Estimates for ideal, clean interfaces

{"formula": "Pm-3m YZn(100)/R-3c nickel carbide (11-23) stack", "xc": "surrogate r2SCAN+rVV10", "W_sep [J/m^2]": 4.09}